Task: estimate the ML-r2SCAN+rVV10 with HSE06 band edges result for the Ti-ended PbTiO3(100)–CuPd(110) interface.
Answer: Schottky barrier to the conduction band 1.11 eV

Task: estimate the ML-r2SCAN+rVV10 with HSE06 band edges result for the zinc blende-structured SiC(110)–Os(0001) interface.
Answer: Schottky barrier to the conduction band 0.76 eV